Surrogate-model predictions

Within ML-predicted r2SCAN, the 0 state of diffusing Zr interstitials in Si2N2O (orthorhombic) is found to have an activation energy for migration of 1.03 eV. Li substituting for Al with the As-on-N substitution as its nearest neighbour in wurtzite AlN was studied in surrogate HSE06 (remark: shallow levels aren't counted), where its thermodynamic +3/+2 level above the valence band equals 0.94 eV. A complex of Ga on the Se site and Te in place of one Se atom in sphalerite ZnSe was studied in estimated HSE06, where its binding energy for Ga_Se(+3) + Te_Se(0) → Ga_Se–Te_Se(+3) equals 0.25 eV. A fluorine atom at an interstitial site beside lanthanum on the aluminum site in zinc-blende AlAs was studied in ML-estimated HSE06, where its binding energy of the neutral pair equals 0.48 eV.